ML estimates for possibly hypothetical materials (not calculations)

- EuBiV2O8 in I-4m2: ML-DFT-HSE06 predicted electronic band gap 2.84 eV
- AgZnGaTe3 in #20, H_i defect: an ML model of the study of a defect (r²SCAN+rVV10, against HSE06's band edges) (remark: further charges may be stable) defect formation energy at mid-gap under the most favorable growth conditions 1.89 eV
- NiMoO3 (021) in #5: ML-DFT-r2SCAN ionization potential 4.85 eV
- amorphous Sb39Zn34Hf17Ga10 oxide: ML-r²SCAN with HSE06's shift (remark: a learned potential made the glass; this method failed a lab check) predicted optical band gap E_g from the Tauc plot 3.15 eV
- Y9Os4N in #194: ML-DFT-r2SCAN formation energy from the elements -0.47 eV/atom
- YGa2Au3 in P6/mmm: ML-DFT-r2SCAN formation energy from the elements -0.48 eV/atom
- amorphous Fe76Nb14Ni10: ML-DFT-r2SCAN (remark: a learned potential made the glass) ΔE_f 0.12 eV/atom
- NiAl(110) on BN(0001) (layered boron nitride structure): ML-r²SCAN+rVV10 with HSE06 band edges Schottky barrier to the conduction band 3.66 eV
- Al0.875Ga0.125P/In0.25Ga0.75P on GaAs(001): ML-HSE06 + SOC (remark: this method failed a lab check) conduction band discontinuity ΔE_c (positive if higher in In0.25Ga0.75P) 0.49 eV
- rock-salt KF(100) on cubic C(111): ML-r²SCAN+rVV10 with HSE06 band edges valence band discontinuity ΔE_v (positive if higher in KF) -0.69 eV
- Ir(100)/1L HfSe2 junction: ML-r²SCAN+rVV10 with HSE06 band edges (remark: this method failed a lab check) Schottky barrier to the conduction band 0.46 eV
- TbRh2P2 in Pnma, (100) surface: ML-RPBE DFT (RPBE) adsorption energy for N* -0.11 eV